| Formula | Symmetry | Case | Method | Remark | (0/-1) charge transition level above the VBM [eV] |
|---|---|---|---|---|---|
| Cu2CdGeTe2S2 | C2 | Sb on Ge's site | ML-r²SCAN with HSE06 band edges | further charges may be stable | 0.87 |
| boron nitride (BN) | No. 194 | point defect O_N | ML-PBE0 | further charges may be stable | 5.79 |
| SiOTe | No. 12 | point defect N_O | ML-r²SCAN+rVV10 with HSE06 band edges | further charges may be stable | 0.50 |
| ZnAl2O(BO3)2 | No. 160 | point defect Li_Zn | ML-HSE06 | further charges may be stable | 0.86 |
| tungsten(IV) sulfide (WS2) | No. 194 | point defect Ta_W | ML-r²SCAN+rVV10 with HSE06 band edges | further charges may be stable | 0.09 |
| RuGe | No. 198 | point defect Ga_Ge | ML-DD-RSH-CAM | further charges may be stable | 0.00 |
| BaMo4O8(PO4)2 | No. 121 | point defect N_O | ML-HSE06 | further charges may be stable | 1.88 |
| tetrafluorogermane (GeF4) | No. 139 | point defect Al_Ge | ML-r²SCAN+rVV10 with HSE06 band edges | further charges may be stable | 2.80 |
| Mg4Al2Te7 | No. 9 | point defect N_Te | ML-DD-RSH-CAM | further charges may be stable | 0.42 |
| CdZn3Se4 | P-4m2 | Co on Cd's site | ML-r²SCAN+rVV10 with HSE06 band edges | further charges may be stable | 2.14 |
| monoclinic yttrium oxytungstate | - | point defect V_O | ML-r²SCAN with HSE06 band edges | further charges may be stable | 4.33 |
| Ca5CdO6 | No. 12 | point defect N_O | ML-r²SCAN with HSE06 band edges | further charges may be stable | 2.24 |
| ordered FeInSe1.5S0.5 | No. 5 | point defect V_Fe | ML-HSE06 | further charges may be stable | 0.70 |
| barium hexafluoroantimonate (BaSb2F12) | No. 2 | point defect Li_Ba | ML-HSE06 | further charges may be stable | 1.43 |
| Si2Se3 | Cm | Si vacancy | ML-HSE06 | further charges may be stable | 1.32 |
| Na3AgO2 | Ibam | N on O's site | ML-HSE06 | further charges may be stable | 1.58 |
| ordered GeTe0.5Se0.5 | No. 160 | point defect Ga_Ge | ML-DD-RSH-CAM | further charges may be stable | 0.00 |
| cubic Bi$_4$Ge$_3$O$_{12}$ | I$\bar{4}$3d, cubic | aluminum incorporated on the bismuth sublattice | ML-r²SCAN with HSE06 band edges | further charges may be stable | 3.88 |
| NbSe2Cl2 | No. 2 | point defect H_i | ML-HSE06 | further charges may be stable | 0.88 |
| YVO4 | I41/amd | interstitial O | ML-HSE06 | further charges may be stable | 3.02 |
| MgAl2Te4 | Pc | Cr on Te's site | ML-DD-RSH-CAM | further charges may be stable | 1.40 |
| zinc pyroarsenate (Zn2As2O7) | No. 15 | point defect Li_Zn | ML-DD-RSH-CAM | further charges may be stable | 2.39 |
| LaSb3O9 | No. 63 | point defect N_O | ML-HSE06 | further charges may be stable | 2.37 |
| ordered ZnGe0.5Si0.5P2 | No. 82 | point defect Li_Zn | ML-r²SCAN with HSE06 band edges | further charges may be stable | 0.02 |
| copper manganese tin sulfide (Cu2MnSnS4) | No. 31 | point defect Cu_Mn | ML-DD-RSH-CAM | further charges may be stable | 1.11 |
| ordered BeGeSb1.5P0.5 | No. 5 | point defect V_P | ML-r²SCAN with HSE06 band edges | further charges may be stable | 0.31 |
| Sr2InTaO6 | No. 12 | point defect N_O | ML-r²SCAN with HSE06 band edges | further charges may be stable | 1.99 |
| TlPt2Se3 | No. 164 | point defect O_Se | ML-HSE06 | further charges may be stable | 1.00 |
| Ba4Sb2O | No. 139 | point defect O_Sb | ML-HSE06 | further charges may be stable | 1.33 |
| Na3CuGeSe7 | No. 173 | point defect Sb_Se | ML-DD-RSH-CAM | further charges may be stable | 1.55 |
| In2Ti2O7 | No. 12 | point defect Fe_In | ML-DD-RSH-CAM | further charges may be stable | 4.03 |
| La(OH)S | No. 11 | point defect Zn_H | ML-r²SCAN with HSE06 band edges | further charges may be stable | 1.76 |